Rough figures, taken from calculations and perturbed at random

formula	space group	system	theory	remark	result
β-Si3N4	P63/m	C on N's site next to Mg on Si's site	approximate HSE06	C_N–Mg_Si can rearrange into a lower defect	binding energy (positive = bound) for C_N^{×} + Mg_Si′ → (C_N–Mg_Si)′ 1.05 eV
hexagonal SiC	P63mc	Ar diffusing interstitially, 4H, q = 0	approximate HSE06	At the highest saddle the closed shell isn't the lowest electronic state	migration barrier in the (0 0 1) plane 1.91 eV
GaAs	-	vacancy–Se complex (Vac_As–Se_As)	approximate HSE06	the host may rearrange around Se_As–v_As(0); Se_As–v_As(-2) can rearrange into a lower defect; Se_As–v_As can rearrange into a lower defect	trap level E_t − E_v (0/-2) 1.41 eV
polar orthorhombic HfO2	Pca21	Al–Al complex (Al_Hf–Al_Hf)	approximate HSE06	the host may rearrange around Al_Hf–Al_Hf(0); the host may rearrange around Al_Hf(+1)	binding energy (positive = bound) for Fermi level at the host's own trapped hole's level 1.12 eV
cubic In2O3	-	Ti–Ga complex (Ti_In–Ga_In)	approximate HSE06	-	binding energy (positive = bound) for neutral pair from neutral constituents 0.26 eV
cubic diamond (C)	-	S–S complex (S_C–S_C)	approximate HSE06	-	binding energy (positive = bound) for S_C^{×} + S_C^{×} → (S_C–S_C)^{×} 1.54 eV
wurtzite AlN	P63mc	Zn on Al's site next to a vacancy of N	approximate HSE06	at or just beyond a band edge in HSE06	trap depth E_c − E_t (-2/-3) -1.04 eV
baddeleyite (ZrO2)	-	Si–Hf complex (Si_Zr–Hf_Zr)	approximate HSE06	-	binding energy (positive = bound) for Hf_Zr^{×} + Si_Zr^{×} → (Hf_Zr–Si_Zr)^{×} -0.4 eV
α-quartz SiO2	-	Ge–Ga complex (Ge_Si–Ga_Si)	approximate HSE06	-	trap depth E_c − E_t (0/-1) 6.36 eV
HfZrO4	Pc	La on Zr's site next to Mg on Hf's site, an ordered alloy	approximate HSE06	the host may rearrange around La_Zr–Mg_Hf(-1)	trap depth E_c − E_t (-1/-3) 3.29 eV
hafnon (HfSiO4)	-	H–Si complex (H_i–Si_Hf)	approximate HSE06	some electrons of Si_Hf–H_i(-3) may be the host's own	trap level E_t − E_v (-1/-3) 6.63 eV
trigonal La2O3	P-3m1	diffusion of the Zr_La-Vac_La complex, hexagonal, q = -2	approximate r2SCAN	-	migration barrier in the (0 0 1) plane 1.9 eV
alpha-quartz GeO2	P3121	vacancy–P complex (Vac_Ge–P_Ge)	approximate HSE06	P_Ge–v_Ge(-3) may not be converged; P_Ge–v_Ge can rearrange into a lower defect; the host may rearrange around P_Ge(-1); v_Ge(-4) may not be converged; v_Ge can rearrange into a lower defect	binding energy (positive = bound) for E_F at the CBM 2.68 eV
rutile TiO2	P42/mnm	Nb–Al complex (Nb_Ti–Al_Ti)	approximate HSE06	sensitive to the host's soft mode	binding energy (positive = bound) for Al_Ti^{•} + Nb_Ti^{•} → (Al_Ti–Nb_Ti)^{••} 0.32 eV
α-Al2O3	R-3c	C on O's site next to interstitial H	approximate HSE06	-	binding energy (positive = bound) for E_F at midgap 2.56 eV
2H-WSe2	P63/mmc	P–Mo complex (P_Se–Mo_W)	approximate HSE06	-	binding energy (positive = bound) for Mo_W^{×} + P_Se^{×} → (Mo_W–P_Se)^{×} 0.24 eV
tetragonal ordered In0.5Ga0.5As	P-4m2	Ag diffusing interstitially, ordered zinc-blende, q = +1	approximate r2SCAN	-	migration energy (E_m) for three-dimensional transport 0.36 eV
monoclinic InGaZnO4	P2/m	vacancy–Ga complex (Vac_In–Ga_Zn), alloy in an ordered configuration	approximate HSE06	Ga_Zn–v_In(0) can rearrange into a lower defect; Ga_Zn–v_In can rearrange into a lower defect; the host may rearrange around v_In(0)	binding energy (positive = bound) for neutral pair from neutral constituents 1.68 eV
rhombohedral perovskite LaAlO3	-	Sr–Sr complex (Sr_La–Sr_La)	approximate HSE06	-	binding energy (positive = bound) for Sr_La′ + Sr_La′ → (Sr_La–Sr_La)′′ -0.11 eV
GaN	-	Sn–Fe complex (Sn_Ga–Fe_Ga)	approximate HSE06	-	trap level E_t − E_v (+1/0) 1.87 eV
Sc2O3	Ia-3	Ni migration by the interstitial mechanism, bixbyite, charge 0	approximate r2SCAN	-	migration energy (E_m) for three-dimensional transport 0.83 eV
Si	-	Zn–Se complex (Zn_Si–Se_Si)	approximate HSE06	-	binding energy (positive = bound) for E_F at midgap 2.17 eV
cubic BN	F-43m	N vacancy defect	approximate HSE06	v_N can rearrange into a lower defect	trap depth E_c − E_t (+3/+2) 5.15 eV
CdTe	-	H interstitial	approximate HSE06	-	trap level E_t − E_v (+1/-1) 1.19 eV